About these data: all values are estimated by a machine-learned model of the named method and are neither calculated nor measured. Some random noise has been added.

System: an interstitial Sc atom with a single Au interstitial as its nearest neighbour in AlAs; functional: estimated HSE06; binding energy (energy released when two neutral defects form a neutral pair): 1.6 eV.
Here the association energy (energy released on pairing, with all species neutral) for the Zn interstitial adjacent to substitutional O on the As site in zinc-blende GaAs is given by estimated HSE06 as 1.9 eV.
As for the Bi-on-O substitution as a nearest neighbour of W occupying one Sr site in tetragonal SrTiO3, the binding energy (cost of moving the two defects far apart, all species neutral) with estimated HSE06 comes out at 4.3 eV.
For a system consisting of the first-neighbour pair formed by substitutional Ti on the Ga site and the P_Sb substitutional defect in zinc-blende GaSb, the estimated HSE06 pair dissociation energy (energy needed to split the neutral pair into isolated neutral defects) is 0.79 eV.
Note on one W atom in an interstitial position as a nearest neighbour of the V_O defect in hafnon, HfSiO4: neutral-state binding energy with estimated HSE06 is about 3.2 eV.
